Approximate values from a learned model:

(111)-oriented Ti$_2$VSn surface (space group Fm$\bar{3}$m)
functional: ML-r²SCAN
E$_{surf}$: 1.89 J/m2

Sr4Ti9C2N8 (space group P-4), (120) surface
functional: ML-r²SCAN
E$_{surf}$: 1.27 J/m2

(110)-oriented BiMoO$_4$ surface (space group P4$_1$2$_1$2)
functional: ML-r2SCAN+rVV10
E$_{surf}$: 0.70 J/m2

(001)-oriented Sr$_3$ZnNi surface (space group P2$_1$/m)
functional: ML-r²SCAN
E$_{surf}$: 0.37 J/m2

(100)-oriented Cs$_2$TeF$_6$ surface (space group Fm$\bar{3}$m)
functional: ML-r2SCAN+rVV10
E$_{surf}$: 0.17 J/m2

RbAl2ZnSbAs2 (space group Cmm2), (100) surface
functional: ML-r2SCAN+rVV10
E$_{surf}$: 0.52 J/m2

CaY4ZnGe8O24 (space group P4/nbm), (221) surface
functional: ML-r²SCAN
E$_{surf}$: 1.27 J/m2

(132)-oriented EuAuSn surface (space group Imm2)
functional: ML-r²SCAN
E$_{surf}$: 0.82 J/m2